## film of cubic Ar(111) on tetragonal Ba2SnO4(001), coincidence cell 2
ML-r2SCAN+rVV10 results
remark: this method failed a lab check
W_sep: 0.13 J m-2

## Cu2ZnSiSe3S in #1
ML-r2SCAN+rVV10 and HSE06 results
ion-clamped dielectric constant: 6.98